However they are worded, all statements below give machine-learned estimates of the named method's results, not calculations or measurements. Some random noise has been added.

For the Al(i)-N(O) associate in bixbyite In2O3 (Ia-3), we find the ML-estimated HSE06 binding energy (positive if they attract) (between neutral defects) to be about 3.0 eV.
Here the neutral-interstitial binding energy for diamond-cubic Ge (No. 227) containing interstitial O attached to a vacancy with two B on neighbouring lattice sites is given by ML-estimated HSE06 as 3.7 eV.
As for Nb_{i}-Zn_{Ge} in diamond-cubic germanium, the E_bind for neutral pair from neutral constituents (positive means attraction) with ML-estimated HSE06 comes out at about 1.8 eV.
Going by ML-estimated r2SCAN+rVV10, the relaxed separation work for Ga (010) on MgF₂ (100) with O at an areal density of 13.4 nm^-2 where the two meet (remark: this method failed a lab check: a work of adhesion's change between two substrates) should be 0.8 J/m².
The entry for the Al_Ge substitutional defect at the boundary between Ge (111) and a film of ZrMo₂ (remark: an idealized interface) records the ML-estimated r2SCAN segregation energy (final minus initial energy as the dopant leaves the semiconductor interior for the best interface site) as about -0.7 eV.
System: a vacancy of O next to Te on O's site in theta-Al2O3 (C2/m); functional: ML-estimated HSE06; E_b (neutral pair from neutral constituents, > 0 is attractive): about 0.0 eV.
